Machine-learning estimates, not calculations

When rhombohedral Sr2NBr(10-14) with an α-Ga(001) overlayer is calculated with estimated r2SCAN+rVV10 (remark: this method failed a lab check: work of separation), the work of separation per unit area is 1.12 J/m^2.